Estimates for ideal, clean interfaces

We ran ML-estimated r2SCAN+rVV10 on cubic HoMg(100) grown on cubic magnesium indium sulfide (100) (remark: this method failed a lab check: work of separation) and found that its work of separation is 3.44 J/m².

We ran ML-estimated r2SCAN+rVV10 on rhombohedral nickel subsulfide (21-31) grown on tetragonal zirconia(101) (remark: this method failed a lab check: work of separation) and found that its work of separation is 0.42 J/m².

When cubic Co2FeGa(100) grown on orthorhombic hafnium digermanide (010) is calculated with ML-estimated r2SCAN+rVV10, the work of separation is 3.78 J/m².

We ran ML-estimated r2SCAN+rVV10 on P63/mcm Sc5Si3(0001) on Fm-3m InTe(111) and found that its work of separation is 2.56 J/m².

When cubic ZrRu(110) grown on cubic tantalum carbide (100) is calculated with ML-estimated r2SCAN+rVV10, the work of separation is 3.28 J/m².

We ran ML-estimated r2SCAN+rVV10 on AgMg(110) on RuO2(110) (rutile structure) (remark: this method has passed no lab check, and failed one on pairs that react) and found that its work of separation is 2.69 J/m².

When tetragonal NbRu(101) grown on cubic scandium trialuminide (100) is calculated with ML-estimated r2SCAN+rVV10, the work of separation is 3.84 J/m².

We ran ML-estimated r2SCAN+rVV10 on tetragonal cadmium diarsenide (110) grown on tetragonal tin dioxide (101) and found that its work of separation is 0.96 J/m².

When cubic LaMg(110) grown on orthorhombic silver sulfate (011) is calculated with ML-estimated r2SCAN+rVV10 (remark: this method failed a lab check: work of separation), the work of separation is 2.71 J/m².

We ran ML-estimated r2SCAN+rVV10 on hexagonal Nb5N6(0001) grown on cubic lanthanum dihydride (111) and found that its work of separation is 1.4 J/m².

We ran ML-estimated r2SCAN+rVV10 on the barium tungstate (101)/lead(001) interface (remark: this method failed a lab check: a work of adhesion's change between two substrates) and found that its work of separation is 0.33 J/m².

We ran ML-estimated r2SCAN+rVV10 on hexagonal lanthanum(0001) grown on tetragonal TiGa3(001) and found that its work of separation is 2.66 J/m².

When P41212 Ti5Si4(101) on F-43m YNiBi(110) is calculated with ML-estimated r2SCAN+rVV10 (remark: this method failed a lab check: work of separation), the work of separation is 2.41 J/m².

When I41/amd Mo2N(100) on Fd-3m C(111) is calculated with ML-estimated r2SCAN+rVV10 (remark: this method failed a lab check: work of separation), the work of separation is 5.15 J/m².

We ran ML-estimated r2SCAN+rVV10 on the MoSi-terminated trimolybdenum silicide (001)/iridium(111) interface (remark: this method has passed no lab check, and failed one on pairs that react) and found that its work of separation is 4.83 J/m².

When orthorhombic potassium trisulfide (110) grown on monoclinic arsenic telluride (001) is calculated with ML-estimated r2SCAN+rVV10, the work of separation is 0.31 J/m².

When tungsten(110) [Im-3m] grown on cubic gadolinium oxide (110) is calculated with ML-estimated r2SCAN+rVV10 (remark: this method failed a lab check: work of separation), the work of separation is 2.11 J/m².

When Fm-3m NdS(100) on Fm-3m BaS(100) is calculated with ML-estimated r2SCAN+rVV10 (remark: this method failed a lab check: work of separation), the work of separation is 0.48 J/m².

We ran ML-estimated r2SCAN+rVV10 on tetragonal pentaniobium trisilicide (100) grown on cubic LuRh2(100) and found that its work of separation is 4.39 J/m².

When hexagonal scandium diboride (10-11) grown on cubic V3Sb(100) is calculated with ML-estimated r2SCAN+rVV10, the work of separation is 3.41 J/m².

We ran ML-estimated r2SCAN+rVV10 on Imm2 Cu2GeTe3(010) on Fm-3m HfO2(110) (remark: this method failed a lab check: work of separation) and found that its work of separation is 0.47 J/m².

When orthorhombic ruthenium diarsenide (010) grown on orthorhombic bismuth indate (010) is calculated with ML-estimated r2SCAN+rVV10, the work of separation is 1.06 J/m².

We ran ML-estimated r2SCAN+rVV10 on rhombohedral nickel(II) sulfide (11-20) grown on hexagonal Zr2InN(0001) and found that its work of separation is 4.1 J/m².

We ran ML-estimated r2SCAN+rVV10 on cubic molybdenum(111) grown on tetragonal bismuth oxytelluride (103) (remark: this method failed a lab check: work of separation) and found that its work of separation is 2.36 J/m².

When hexagonal technetium(10-11) grown on orthorhombic disilicon dinitride oxide (100) is calculated with ML-estimated r2SCAN+rVV10 (remark: this method failed a lab check: work of separation), the work of separation is 3.06 J/m².

We ran ML-estimated r2SCAN+rVV10 on cubic Co2MnGe(110) grown on cubic NiMnSb(110) and found that its work of separation is 3.64 J/m².

When monoclinic Nb2Se(100) grown on cubic Cu3Au(111) is calculated with ML-estimated r2SCAN+rVV10, the work of separation is 2.14 J/m².

We ran ML-estimated r2SCAN+rVV10 on cubic ThRh3(110) grown on tetragonal barium ditelluride (112) (remark: this method failed a lab check: work of separation) and found that its work of separation is 2.41 J/m².

When Fm-3m Th(111) on P-6m2 NbN(10-10) is calculated with ML-estimated r2SCAN+rVV10, the work of separation is 3.42 J/m².

We ran ML-estimated r2SCAN+rVV10 on hexagonal NbAu2(11-20) grown on cubic diiridium phosphide (110) and found that its work of separation is 3.71 J/m².

When Pnma Ni2Si(001) on Cmc21 K2S3(100) is calculated with ML-estimated r2SCAN+rVV10 (remark: this method failed a lab check: work of separation), the work of separation is 1.79 J/m².

When Fd-3m YNi2(100) on I4/mcm Ni2B(211) is calculated with ML-estimated r2SCAN+rVV10, the work of separation is 3.68 J/m².